YMgPt2Ge2 (P-3m1); ML-r2SCAN meta-GGA; universal anisotropy factor AU: 0.88
Na2ScSbSe4 (P2/m); ML-r²SCAN+rVV10 shifted to the HSE06 gap; estimated absorption onset energy minus bandgap: 0.502 eV
YPt5Si (P4/mmm, tetragonal); ML-r2SCAN meta-GGA; spectral width of the hyperbolic regime: 0.000 eV
Sr3Ga2 (C2/m); ML-r2SCAN meta-GGA; cohesive energy per atom: 2.58 eV per atom